However they are worded, all statements below give machine-learned estimates of the named method's results, not calculations or measurements. Some random noise has been added.

Property: interfacial dopant segregation energy; system: an extra Fe atom between lattice sites at the interface of SiGe(110) with an overlayer of Pt2Si (remark: an idealized interface); estimated r2SCAN value: about -2.0 eV.
For the interface segregation energy for Se on the Si sublattice at the Si(001) face beneath a layer of TiAl3 (remark: an idealized interface), the estimated r2SCAN value is about -1.8 eV.
For Sb at a site normally held by Si at the plane of contact between Ti2Cu3 (relaxed from COD 1525232) and Si(110) (remark: an idealized interface), we find the estimated r2SCAN dopant segregation energy (best interface site relative to the semiconductor interior, negative if the interface is preferred) to be -1.0 eV.
With exchange and correlation described by estimated r2SCAN, the interface segregation energy for the NiGa/Ge(001) interface with substitutional Te (remark: an idealized interface) is about -2.1 eV.
When the Cr_i defect at the boundary between Si(110) and a film of YC2 (remark: an idealized interface) is treated with estimated r2SCAN, the best-site segregation energy is -1.5 eV.
If estimated r2SCAN is used for substitutional S on the Si site at the interface of Si(110) with an overlayer of PdSn4 (remark: an idealized interface), the resulting interface segregation energy (lowest-energy interface site minus semiconductor bulk site) is -2.0 eV.
Modelling a single Hf interstitial at the junction of Pd5B2 and Si(001) (remark: an idealized interface) with estimated r2SCAN, one finds that the segregation energy (minimum dopant energy over interface sites minus its energy within the semiconductor) is about -3.8 eV.
For the segregation energy (energy change on moving the dopant from inside the semiconductor to its most stable interface site) for an extra Al atom between lattice sites placed at the amorphous Y0.8Ta0.2O1.7-on-SiGe3(001) interface (remark: an idealized interface; a learned potential made the glass), the estimated r2SCAN value is -4.2 eV.
The estimated r2SCAN value of the segregation energy (negative when the best interface site is more stable than a site inside the semiconductor) for the YCu5 (relaxed from COD 2106139)/Si(110) heterointerface hosting a single Ni interstitial (remark: an idealized interface) is -1.65 eV.
For an interstitial Al atom at an interface site in the Sc3Si5/SiGe(110) stack (remark: an idealized interface), the estimated r2SCAN segregation energy (dopant energy at the best interface site minus that inside the semiconductor) is -2.5 eV.
The table lists the estimated r2SCAN dopant segregation energy (best interface site relative to the semiconductor interior, negative if the interface is preferred) for Ag at an interstitial site at the Si(001) face beneath a layer of MgIn (remark: an idealized interface) as -2.6 eV.
Method: estimated r2SCAN; property: interface segregation energy (referenced to the dopant inside the semiconductor, negative if the best interface site attracts it); structure: a single W interstitial at the Si(110) face beneath a layer of Ni3Ge (Cu3Au type) (remark: an idealized interface); value: -2.5 eV.
Next is interstitial Al placed at the Ti-on-Ge(110) interface (remark: an idealized interface), where estimated r2SCAN puts the segregation energy (best interface site versus semiconductor bulk, negative values favour pile-up) at -2.8 eV.
Density functional theory with estimated r2SCAN puts the bulk-to-interface segregation energy for the NbS/Si(001) interface with interstitial Cu (remark: an idealized interface) at -1.3 eV.
Applied to a substitutional S atom in the interfacial region of TaNi2Ga (relaxed from COD 1522471)/Ge(001) (remark: an idealized interface), estimated r2SCAN gives the interfacial segregation energy as -1.8 eV.
